Neural-network predictions for materials that may not exist (not calculations):

When a (110)-oriented surface of Co₅MoAsO₁₃ in C2/c, No. 15 (from the bulk band edges) is calculated with ML-r2SCAN+U, the ionization energy is 7.20 eV.
We ran ML-r2SCAN+rVV10 on La₂Mg₆GeTe₄S₈ in Cc, No. 9 and found that its estimated band gap is 1.19 eV.
When the CaWO₄ (112)/Al (111) interface is calculated with ML-r2SCAN+rVV10 (remark: this method failed a lab check), the work of separation is 0.63 J/m².
When a (010)-oriented surface of In₂PdSn₆ in Cmce, No. 64 is calculated with ML-r²SCAN, the surface energy is 0.49 J/m2.